formula  symmetry  case  functional  result
CuErS₂ (001)  Pnma, #62  -  an ML model of the study of adsorption in HSE06+D4 (starting from r²SCAN's structures)  HSE06+D4 adsorption energy of sulfur 0.56 eV
Fe₆NbMg (111)  Fm3̄m, #225  -  an ML model of the study of adsorption in HSE06 (starting from r²SCAN's structures)  E_ads(Cl) from HSE06 -2.16 eV
TiLa₃O₆ (001)  P2₁/m, #11  -  an ML model of the study of adsorption in HSE06 (starting from r²SCAN's structures)  E_ads(F) from HSE06 -2.59 eV
Mo₂CdCaO₈ (001)  I4̄, #82  -  an ML model of the study of adsorption in HSE06 (starting from r²SCAN's structures)  E_ads(H) from HSE06 0.32 eV
Pt₂Er Laves phase (110)  -  -  ML-RPBE  RPBE-calculated oxygen adsorption energy ΔE_O* -1.72 eV
TaAuW₄C₂ (0001)  P6̄m2, #187  -  an ML model of the study of adsorption in HSE06+D4 (starting from r²SCAN+rVV10's structures)  HSE06+D4 adsorption energy of oxygen -0.38 eV
MgS2  Pa-3  (100) surface  ML-r2SCAN meta-GGA  NH₃ adsorption energy (r2SCAN) -1.13 eV
Zn₆Ta₆Tb (0001)  P6/mmm, #191  -  ML-RPBE  RPBE-calculated carbon adsorption energy ΔE_C* 1.15 eV
Fe₆Sn₃Ni₂₀ (111)  Fm3̄m, #225  -  ML-r2SCAN meta-GGA  r²SCAN ΔE_ads(C) 2.14 eV
Pd₆Ag₃Zr₃Hf₃Pu₂ (111)  Cmce, #64  -  an ML model of the study of adsorption in HSE06+D4 (starting from r²SCAN's structures)  HSE06+D4 adsorption energy of hydrogen -1.07 eV
ordered Hg₀.₇₅Cd₀.₂₅Te (100)  P4̄3m, #215  -  ML-RPBE  RPBE-calculated adsorption energy E_ads for CO 0.05 eV
Os₄Tc₅U₂CN₃ (0001)  R3̄m, #166  -  an ML model of the study of adsorption in HSE06 (starting from r²SCAN's structures)  E_ads(H) from HSE06 -0.83 eV
BiGa₂Y₅ (211)  I4/mcm, #140  -  an ML model of the study of adsorption in HSE06 (starting from r²SCAN's structures)  E_ads(H) from HSE06 -1.26 eV
HfAsTe  Immm  (011) surface  ML-r2SCAN meta-GGA  r²SCAN ΔE_ads(H) 0.51 eV
CuSiO₃ (0001)  R3̄, #148  -  an ML model of the study of adsorption in HSE06+D4 (starting from r²SCAN's structures)  NH₃ adsorption energy (HSE06+D4) -1.26 eV
V₆Ru₄Sb₁₁Te₉ (001)  P1, #1  -  an ML model of the study of adsorption in HSE06 (starting from r²SCAN+rVV10's structures)  E_ads(S) from HSE06 -0.43 eV